Values estimated by a neural network for possibly hypothetical materials (not first-principles results):

| Crystal | Method | Remark | Formation energy E_f [eV/atom] |
|---|---|---|---|
| amorphous Si49Hf31Ti20 oxide | ML-r²SCAN+rVV10 | a learned potential made the glass | -3.24 |
| HfTiAlZrOx glass (Hf:Ti:Al:Zr = 71:12:12:5) | ML-r²SCAN+rVV10 | a learned potential made the glass | -3.62 |
| amorphous Ge18Se54Te28 | ML-r²SCAN+rVV10 | a learned potential made the glass | -0.06 |
| HfAlTaOx glass (Hf:Al:Ta = 69:26:5) | ML-r²SCAN+rVV10 | a learned potential made the glass | -3.58 |
| SiCaPOx glass (Si:Ca:P = 67:27:6) | ML-r²SCAN+rVV10 | a learned potential made the glass | -3.05 |
| amorphous Si72F28 at 2.841 g/cm³ | ML-r²SCAN+rVV10 | a learned potential made the glass | -0.42 |
| Nb-Mg-O-N glass (cation ratio Nb:Mg = 57:43, N/(N+O) = 0.43) | ML-r²SCAN+rVV10 | a learned potential made the glass | -2.14 |
| Ga–Si–As–S glass (24 at.% Ga, 18 at.% Si, 4 at.% As and 54 at.% S) | ML-r²SCAN+rVV10 | a learned potential made the glass | -0.54 |
| SiYAlOx glass (Si:Y:Al = 56:31:13) | ML-r²SCAN+rVV10 | a learned potential made the glass | -3.28 |
| SiAlMgOx glass (Si:Al:Mg = 57:28:15) | ML-r²SCAN+rVV10 | a learned potential made the glass | -3.03 |
| Si0.629C0.157N0.214:H glass (30 at.% H, 2.601 g/cc) | ML-r²SCAN+rVV10 | a learned potential made the glass | -0.12 |
| non-crystalline Fe–Ta–Co (78 at.% Fe, 19 at.% Ta and 3 at.% Co) | ML-DFT (r2SCAN) | a learned potential made the glass | 0.13 |
| Ga–As–Se glass (9 at.% Ga, 25 at.% As and 66 at.% Se) | ML-r²SCAN+rVV10 | a learned potential made the glass | -0.13 |
| amorphous Ti59Mg22Hf19 oxide | ML-r²SCAN+rVV10 | a learned potential made the glass | -3.35 |
| amorphous Hf60Ni21Ca19 oxide | ML-r²SCAN+rVV10 | a learned potential made the glass | -3.39 |
| Nb–Se glass (22 at.% Nb and 78 at.% Se) | ML-r²SCAN+rVV10 | a learned potential made the glass | -0.42 |
| amorphous Ge47As27Se26 | ML-r²SCAN+rVV10 | a learned potential made the glass | 0.01 |
| Ga–Ge–Se glass (18 at.% Ga, 17 at.% Ge and 65 at.% Se) | ML-r²SCAN+rVV10 | a learned potential made the glass | -0.36 |
| NbHfTaOx glass (Nb:Hf:Ta = 42:31:27) | ML-r²SCAN+rVV10 | a learned potential made the glass | -3.14 |
| amorphous Al31Nb43Cu20C6 | ML-DFT (r2SCAN) | a learned potential made the glass | -0.12 |
| Ge–Te–Se–S glass (45 at.% Ge, 15 at.% Te, 12 at.% Se and 28 at.% S) | ML-r²SCAN+rVV10 | a learned potential made the glass | -0.11 |
| amorphous Ge74B26 oxynitride with 35% N | ML-r²SCAN+rVV10 | a learned potential made the glass | -1.34 |
| potassium yttrium oxide glass (Y/(K+Y) = 0.19) | ML-r²SCAN+rVV10 | a learned potential made the glass | -2.07 |
| WTiOx glass (W:Ti = 55:45) | ML-r²SCAN+rVV10 | a learned potential made the glass | -2.63 |
| amorphous Zn45Ga36Sn19 oxide | ML-r²SCAN+rVV10 | a learned potential made the glass | -1.77 |
| amorphous Al59Zn41 oxide | ML-r²SCAN+rVV10 | a learned potential made the glass | -2.63 |
| amorphous B29Se36P35 | ML-DFT (r2SCAN) | a learned potential made the glass | -0.15 |
| non-crystalline Fe–Sc–Hf–Si (48 at.% Fe, 27 at.% Sc, 12 at.% Hf and 13 at.% Si) | ML-DFT (r2SCAN) | a learned potential made the glass | -0.12 |
| AlWHfOx glass (Al:W:Hf = 65:20:15) | ML-r²SCAN+rVV10 | a learned potential made the glass | -3.01 |
| B–N glass (86 at.% B and 14 at.% N, 2.156 g/cc) | ML-r²SCAN+rVV10 | a learned potential made the glass | -0.02 |
| SrBCaZrOx glass (Sr:B:Ca:Zr = 55:23:13:9) | ML-r²SCAN+rVV10 | a learned potential made the glass | -3.11 |
| InZnSiOx glass (In:Zn:Si = 48:36:16) | ML-r²SCAN+rVV10 | a learned potential made the glass | -1.94 |